# Machine-learning estimates for materials that may not exist (not first-principles results)

With ML-r2SCAN+rVV10, we obtain for CsNaLaCl5 (Cc) an energy separation ΔE to the next valence band of 0.001 eV. Calculations on Mo9H8F7PSi (P-1) with ML-r2SCAN+rVV10 yield an energy separation ΔE to the next valence band of 0.029 eV. With ML-r2SCAN, we obtain for MgIr2Se4 (Fd-3m) an energy separation ΔE to the next valence band of 0.000 eV. With ML-r2SCAN+rVV10, we obtain for C24H24N2O2 (P-1) an energy separation ΔE to the next valence band of 0.159 eV. With ML-r2SCAN+rVV10, we obtain for CaLaAgSe2S (Cmcm) an energy separation ΔE to the next valence band of 0.003 eV. With ML-r2SCAN+rVV10, we obtain for Mg9Mn3I16Cl8 (C2221) an energy separation ΔE to the next valence band of 0.044 eV. With ML-r2SCAN, we obtain for Ba4Sr2Lu6S6N18O13 (P-1) an energy separation ΔE to the next valence band of 0.028 eV. With ML-r2SCAN+rVV10, we obtain for HfHSeBr (R3m) an energy separation ΔE to the next valence band of 0.687 eV. With ML-r2SCAN+rVV10, we obtain for CsK4Cl5 (Immm) an energy separation ΔE to the next valence band of 0.003 eV. Calculations on Ga4SnSb2S (I-42m) with ML-r2SCAN+rVV10 yield an energy separation ΔE to the next valence band of 0.001 eV. Calculations on Mg(H2SO4)2(HSO4)2 (P-1) with ML-r2SCAN+rVV10 yield an energy separation ΔE to the next valence band of 0.022 eV. Calculations on Pr2ZrSe5 (Cmcm) with ML-r2SCAN+rVV10 yield an energy separation ΔE to the next valence band of 0.371 eV. With ML-r2SCAN+rVV10, we obtain for C22H12F8N6VO2 (P-1) an energy separation ΔE to the next valence band of 0.438 eV. With ML-r2SCAN, we obtain for Sr3Ga3N5 (P-1) an energy separation ΔE to the next valence band of 0.093 eV. With ML-r2SCAN+rVV10, we obtain for Ba2FBr3 (R-3m) an energy separation ΔE to the next valence band of 0.005 eV. With ML-r2SCAN, we obtain for Li3O(NO2) (I4cm) an energy separation ΔE to the next valence band of 0.002 eV. Calculations on CdHgTeBr (I-4) with ML-r2SCAN+rVV10 yield an energy separation ΔE to the next valence band of 0.583 eV. With ML-r2SCAN, we obtain for Ba2PdThO6 (Fm-3m) an energy separation ΔE to the next valence band of 0.000 eV. Calculations on C14H13N3O8 (P-1) with ML-r2SCAN yield an energy separation ΔE to the next valence band of 0.025 eV. With ML-r2SCAN, we obtain for SrCa(CO3)2 (P41212) an energy separation ΔE to the next valence band of 0.002 eV. With ML-r2SCAN+rVV10, we obtain for K5NbS4F2 (Amm2) an energy separation ΔE to the next valence band of 0.041 eV. Calculations on K4Zr2Ge3O12 (R-3c) with ML-r2SCAN yield an energy separation ΔE to the next valence band of 0.007 eV. With ML-r2SCAN, we obtain for BaSr2V2O8 (R-3m) an energy separation ΔE to the next valence band of 0.004 eV. Calculations on LaPHSe3 (C2/m) with ML-r2SCAN+rVV10 yield an energy separation ΔE to the next valence band of 0.202 eV. With ML-r2SCAN, we obtain for DyMoO4F (R3) an energy separation ΔE to the next valence band of 0.034 eV. With ML-r2SCAN, we obtain for RbC2N3 (P21/c) an energy separation ΔE to the next valence band of 0.001 eV. With ML-r2SCAN, we obtain for KVTeO6 (P312) an energy separation ΔE to the next valence band of 0.089 eV. With ML-r2SCAN, we obtain for NaBTe2 (C2/c) an energy separation ΔE to the next valence band of 0.136 eV. Calculations on LiTlBaO3 (P21/m) with ML-r2SCAN yield an energy separation ΔE to the next valence band of 0.009 eV. Calculations on K5Hf2F13 (C2/m) with ML-r2SCAN yield an energy separation ΔE to the next valence band of 0.001 eV. With ML-r2SCAN, we obtain for Cs2CuSiH4 (Cm) an energy separation ΔE to the next valence band of 0.761 eV. Calculations on CoMgIrBr6 (P-31c) with ML-r2SCAN+rVV10 yield an energy separation ΔE to the next valence band of 0.001 eV.